Surrogate-model predictions

Crystal & Method & Remark & Result \\
\hline
KCl(110)–Pd(001) interface & ML-r2SCAN+rVV10 & this method failed a lab check: a work of adhesion's change between two substrates & work of separation (WoS) 0.65 J/m^2 \\
Al(111) on ThRh$_3$(111) & ML-r2SCAN+rVV10 & - & work of interfacial separation 4.11 J/m^2 \\
TaN(11$\bar{2}$0) (P$\bar{6}$2m) on VRh$_3$(110) & ML-r2SCAN+rVV10 & - & work of interfacial separation 3.36 J/m^2 \\
Al(100) on YZn(110) & ML-r2SCAN+rVV10 & - & work of interfacial separation 2.32 J/m^2 \\
Cd$_2$GeAs$_4$(001) on AlN(11$\bar{2}$0) & ML-r2SCAN+rVV10 & - & work of interfacial separation 0.73 J/m^2 \\
PdP$_2$O$_6$(010) on Ca$_4$P$_2$O(001) & ML-r2SCAN+rVV10 & - & work of interfacial separation 0.88 J/m^2 \\
TiAl(001) on Pd$_3$Sn(100) & ML-r2SCAN+rVV10 & - & work of interfacial separation 5.54 J/m^2 \\
TiN(100) on Pt$_2$Ge$_3$(100) & ML-r2SCAN+rVV10 & - & work of interfacial separation 1.71 J/m^2 \\